Surrogate-model predictions (not simulated directly):

compound  theory  remark  electron barrier from In0.375Ga0.625As into In0.375Ga0.625As0.9375P0.0625 [eV]
In0.375Ga0.625As–In0.375Ga0.625As0.9375P0.0625 heterointerface, strained to InP (001)  ML-HSE06 with spin–orbit coupling  this method failed a lab check  0.03